Estimates, from a fitted model

# ML-estimated band-gap energy [electron-volts]; ML-estimated bulk modulus [GPa]; ML-estimated Young's modulus E [GPa]; ML-estimated high-frequency dielectric constant; ML-estimated volume per atom [Å^3]
Mg₃B₁.₉₈Bi₀.₀₂O₆ (Pnnm, orthorhombic) 6.67 131 201 2.7 9.34
AgCs₂Br₂F 3.64 18.4 19.2 2.9 33.1
H₆C₂TeSeCl₂ 2.62 10.7 14.2 3.6 15.35
SiGa₀.₇₅B₂.₂₅ 1.58 129 238 11 11.72
Cr₂B₂Ru₆O₉ 0.70 208 210 10 10.30
Sr₃Sb₂ 1.20 34.6 46.8 9 36.7
Cd₀.₅Mn₀.₅Se 2.44 51 38.8 5.9 26.5
Ho1.95Tm0.05O3 5.36 149 177 3.6 14.86
LiH₂Si₀.₇₅P₀.₂₅ 3.61 17.2 33.1 4.1 12.65
Cd3In10Se18 1.73 33.4 40.6 6.7 28.0
Cs₂P₂MnSe₆ 2.16 17.7 21.5 5.0 31.2
P0.05V0.95ClO 2.04 34.5 60 3.9 16.66
Sb₀.₈₁Bi₀.₁₉SI 1.73 21.2 27.9 10 29.7
ZnCr₁.₅Fe₀.₅O₄ 2.05 193 203 4.6 10.37
Ag₃CO₂ 2.13 55 39.2 5.4 14.42
SeS₁.₉Te₀.₁ 2.14 11.3 18.0 6.1 26.6
In₀.₈Ga₀.₃₁As₀.₆₉P₀.₂ 0.77 63 80 12 25.8
CoNd₂CsSe₄ 0.89 39.9 55 6.6 28.5
Sr₂Mg₀.₂₅Zn₀.₇₅B₂O₆ 5.69 92 108 3.0 11.73
SbH12C6Se2I3 2.21 9.7 12.3 3.6 16.01
Sc₀.₄₉Ga₀.₅₁N 3.47 168 219 5.9 12.08
Ba₂Bi₁.₁₂As₀.₈₈Se₅ 1.14 37.7 50.1 10 30.3
Be₂BaP₂ 1.17 66 114 9 18.29
Gd₁.₈₄Sc₀.₁₆O₃ (Ia3̄, cubic) 5.50 139 160 3.9 15.46